| Compound | Theory | Remark | Result |
|---|---|---|---|
| junction between AgNbO<sub>3</sub> and PbTiO<sub>3</sub>, pseudomorphic on SrSnO<sub>3</sub>(001) | an ML model of a dielectric-dependent hybrid + spin-orbit coupling | this method failed a lab check | valence band lineup (AgNbO<sub>3</sub> measured from PbTiO<sub>3</sub>) -0.3 eV |
| junction between β-In<sub>0.25</sub>Ga<sub>1.75</sub>O<sub>3</sub> and β-Al<sub>0.75</sub>In<sub>0.5</sub>Ga<sub>0.75</sub>O<sub>3</sub>, pseudomorphic on β-Al<sub>0.5</sub>In<sub>0.5</sub>GaO<sub>3</sub>(001) | an ML model of a dielectric-dependent hybrid + spin-orbit coupling | this method failed a lab check | valence band lineup (β-In<sub>0.25</sub>Ga<sub>1.75</sub>O<sub>3</sub> measured from β-Al<sub>0.75</sub>In<sub>0.5</sub>Ga<sub>0.75</sub>O<sub>3</sub>) 0.0 eV |